crystal & theory & remark & ideal work of separation (W$_{sep}$) [J/m²] \\
\hline
Al(111)/ZrSiO$_{4}$(100) & ML-r2SCAN+rVV10 & this method failed a lab check & 0.81 \\
Zn(0001) on PtSi(111) (MnP structure) & ML-r2SCAN+rVV10 & this method failed a lab check & 1.73 \\
Na(110)/B-terminated TiB$_{2}$(0001) & ML-r2SCAN+rVV10 & this method failed a lab check & 2.43 \\
Tl(0001)/TiAl-terminated Ti$_{3}$AlN(001) & ML-r2SCAN+rVV10 & this method failed a lab check & 1.55 \\
Ni(111)/Ta-terminated Ta$_{2}$B(001) & ML-r2SCAN+rVV10 & this method failed a lab check & 5.38 \\
La(001) on LaInO3(100) (orthorhombic perovskite structure) & ML-r2SCAN+rVV10 & this method failed a lab check & 2.92 \\
Al$_{3}$Sc(111)/RuO$_{2}$(110) & ML-r2SCAN+rVV10 & this method failed a lab check & 3.75 \\
TiAl(101)/MoO$_{2}$(010) & ML-r2SCAN+rVV10 & this method failed a lab check & 3.31 \\
CuPd(110)/Ti$_{2}$N(110) & ML-r2SCAN+rVV10 & this method failed a lab check & 3.74 \\
Cd(0001)/IrO$_{2}$(100) & ML-r2SCAN+rVV10 & this method failed a lab check & 1.94 \\
Al(111)/AlF$_{3}$(01$\bar{1}$2) & ML-r2SCAN+rVV10 & this method failed a lab check & 0.38 \\
Pb(001) on Sr-ended SrSnO3(010) (orthorhombic perovskite structure) & ML-r2SCAN+rVV10 & this method failed a lab check & 0.47 \\
Na(110)/TiC(110) & ML-r2SCAN+rVV10 & this method failed a lab check & 1.58 \\
NiAl(110) on GaPO4(01−12) (berlinite structure) & ML-r2SCAN+rVV10 & this method failed a lab check & 0.89 \\
W(110)/Sr-terminated SrVO$_{3}$(001) & ML-r2SCAN+rVV10 & this method failed a lab check & 1.38 \\
Pt(111)/LaB$_{6}$(111) & ML-r2SCAN+rVV10 & this method failed a lab check & 3.13 \\
Cu(001)/Li$_{2}$SiO$_{3}$(100) & ML-r2SCAN+rVV10 & this method failed a lab check & 0.54 \\
Sn(100)/Cu$_{2}$O(111) & ML-r2SCAN+rVV10 & this method failed a lab check & 1.18 \\
Rh(111)/SnO2-terminated BaSnO$_{3}$(001) & ML-r2SCAN+rVV10 & this method failed a lab check & 2.01 \\
Ag(001) on NbN(001) (rock salt structure) & ML-r2SCAN+rVV10 & this method failed a lab check & 1.54 \\
K(110)/TeO$_{2}$(101) & ML-r2SCAN+rVV10 & this method failed a lab check & 1.18 \\
Cu(111)/ZnWO$_{4}$(010) & ML-r2SCAN+rVV10 & this method failed a lab check & 0.84 \\
Pt$_{3}$Sn(111)/graphite-structured C(0001) & ML-r2SCAN+rVV10 & this method failed a lab check & 0.50 \\
Pd(001)/Sr-terminated SrSnO$_{3}$(010) & ML-r2SCAN+rVV10 & this method failed a lab check & 1.12 \\